Task: estimate the ML-r2SCAN result for Ru6Ga10Ti5LaCa2 (Pmmm, no. 47).
Answer: ρλ product along the best axis 16.0 ×10⁻¹⁶ Ω m²

Task: estimate the ML-r2SCAN+U shifted to the HSE06 gap result for TiCe6Li6I11F15 (Pm, no. 6).
Answer: predicted onset energy in excess of the band gap Eg 0.480 eV

Task: estimate the ML-r2SCAN result for Bi2PdY6 (P-62m, no. 189).
Answer: interband contribution to ε2 at 0.75 eV 27.4

Task: estimate the ML-r2SCAN+rVV10 result for Ga2CdGeAs4 (I-42m, no. 121).
Answer: speed of sound (longitudinal) 4.66 km/s

Task: estimate the ML-r2SCAN+rVV10 result for PtFrH (Cmcm, no. 63).
Answer: electron effective mass along c 0.229 m0

Task: estimate the ML-r2SCAN result for SrBaTi2N4 (Pm).
Answer: cohesive energy Ec 5.53 eV atom⁻¹

Q: What does ML-PBEsol give for Ga3Cr3C (Fd-3m, no. 227)?
A: The energy gain of the FM state over the most stable alternative spin configuration is 1 meV per magnetic atom.

Task: estimate the ML-r2SCAN result for BaSrC2O6 (P2_1/m, no. 11).
Answer: inverse volume compressibility 57 GPa

Task: estimate the ML-r2SCAN result for BiAg3Mg2Sb3ClO10 (R-3c, no. 167).
Answer: ab-plane effective electron mass 0.63 m0

Task: estimate the ML-r2SCAN result for InGaNiTi (F-43m, no. 216).
Answer: absorptive part ε2 of the complex permittivity for 633 nm light 17.7

Task: estimate the ML-r2SCAN+rVV10 result for Pm-3m ZrRu(110) on P4132 Nb3Al2C(110), fit 2.
Answer: work function of the film minus that of the substrate 0.29 eV

Q: What does ML-r2SCAN give for Ga2Si3Ag5 (Cmmm, no. 65)?
A: The density ρ is 7.17 g/cc.

Task: estimate the ML-r2SCAN result for TiRb2O3 (Cmce, no. 64).
Answer: DOS effective mass m*_DOS (holes) 12.3 m0

Q: What does ML-r2SCAN+D4 give for PuCsCl4 (P2_1/c, no. 14)?
A: The V/N is 34.6 Å³/atom.

Q: What does ML-r2SCAN+rVV10 give for Pd2Ta2Cs6I9Br9 (Pna2_1, no. 33)?
A: The cv at 298 K is 0.210 J/(g K).

Q: What does ML-r2SCAN give for ScYLi2Se4 (P-1, no. 2)?
A: The elastic modulus c13 is 26 GPa.